We used a machine-learned model to estimate what the named method would give for every value below; these are not calculations or measurements. Some random noise has been added.

In ML-predicted r2SCAN, the work of separation (relaxed separated slabs minus the joined interface, per unit area, with the impurity on its preferred side) associated with Ca(111) bonded to Al-ended V2AlC(0001) (211 MAX structure) with 10.7 C atoms per square nanometre in between (remark: not checked against measurements) is about 1.04 J/m².
Within the ML-predicted r2SCAN approximation, the interfacial work of separation for Al(111) bonded to ε-TaN-type TaN(11-20) with Cl at an areal density of 4.6 nm^-2 in between (remark: not checked against measurements) takes the value 0.5 J/m².
Within ML-predicted r2SCAN+rVV10, the work of separation (relaxed separated slabs minus the joined interface, per unit area, with the impurity on its preferred side) for TiN(001)/β-YF3-type YF3(010) with 0.62 ML of H between film and substrate (remark: this method failed a lab check: a work of adhesion's change between two substrates) comes to 0.4 J/m².
If ML-predicted r2SCAN+rVV10 is used for a layer of Ag(111) on a substrate of TiN(110) (rock salt structure) with H at a coverage of 0.85 ML sandwiched between them (remark: this method has passed no lab check, and failed one on pairs that react), the resulting relaxed interfacial work of separation is about 1.1 J/m2.
In the case of Ta(110) bonded to tetragonal zirconia-type HfO2(101) with O at a coverage of 0.56 ML in between (remark: this method failed a lab check: a work of adhesion's change between two substrates), the work of separation after relaxation from ML-predicted r2SCAN+rVV10 is about 2.14 J/m².
In this work, the relaxed separation energy per unit area for a layer of In(101) on a substrate of RuSi(110) (caesium chloride structure) with Cr at a coverage of 1.36 ML sandwiched between them (remark: this method has passed no lab check, and failed one on pairs that react) at the ML-predicted r2SCAN+rVV10 level is about 3.23 J/m².
The work of separation (relaxed, with the impurity staying on whichever surface gives the lower energy) obtained with ML-predicted r2SCAN+rVV10 for Sn(100) deposited over Al at a coverage of 0.25 ML on matlockite-type LaOBr(001) (remark: this method failed a lab check: a work of adhesion's change between two substrates) is 0.3 J/m2.
The ML-predicted r2SCAN functional places the film-substrate work of separation (including relaxation, with the impurity remaining on the surface where it is more stable) for Cu3Au(111) on AlF3(10-10) (rhombohedral trifluoride structure) with Cl at a dose of 7.5e14 cm^-2 where the two meet (remark: not checked against measurements) at 0.13 J/m2.
Our ML-predicted r2SCAN+rVV10 estimate of the relaxed separation work (lower of the values for leaving the impurity on the film or on the substrate) for NiAl(110) on VB(101) (CrB structure) with 1.3e15 atoms/cm² of S trapped beneath the film (remark: this method has passed no lab check, and failed one on pairs that react) is 2.1 J/m².
What does ML-predicted r2SCAN give for the relaxed interfacial work of separation of Zr-ended ZrB2(0001) (aluminium diboride structure) covered first with an amount of B equivalent to 0.59 ML and then with TiN(001) (remark: not checked against measurements)? 2.87 J/m2.
For the work of separation for Al3Sc(111) on Al-ended V2AlC(0001) (211 MAX structure) with 0.50 ML of F between them (remark: this method has passed no lab check, and failed one on pairs that react), the ML-predicted r2SCAN+rVV10 value is 1.2 J/m2.
For C49-type HfSi2(111) coated with Sn(100), with B at an areal density of 5.3 nm^-2 at the boundary (remark: this method has passed no lab check, and failed one on pairs that react), the relaxed separation work expected from ML-predicted r2SCAN+rVV10 is 1.1 J/m².
For the relaxed work of adhesion for the Cd(0001)/YF3(010) (β-YF3 structure) stack with 6.0 Si atoms per square nanometre between the layers (remark: this method failed a lab check: a work of adhesion's change between two substrates), the ML-predicted r2SCAN+rVV10 value is 0.28 J/m².
The predicted work of adhesion (energy per area to part the interface into relaxed surfaces, leaving the impurity where the energy is lower) for rhombohedral trifluoride-type AlF3(11-20) coated with Zn(0001), with H at a coverage of 0.71 ML at the boundary (remark: this method failed a lab check: a work of adhesion's change between two substrates), using ML-predicted r2SCAN+rVV10, is 0.3 J/m².
For Ag(111) in contact with pseudobrookite-type Ta3N5(110) across an interface containing N at a coverage of 0.62 ML (remark: not checked against measurements), the relaxed separation energy per unit area expected from ML-predicted r2SCAN is 0.06 J/m2.
We report the ML-predicted r2SCAN+rVV10 relaxed adhesion energy (work per area to split the interface, minimized over which surface keeps the impurity) for the interface between CuPd(110) and PtCoO2(11-20) (delafossite structure) containing 3.5e14 O atoms per square centimetre (remark: this method has passed no lab check, and failed one on pairs that react) as 2.5 J/m².
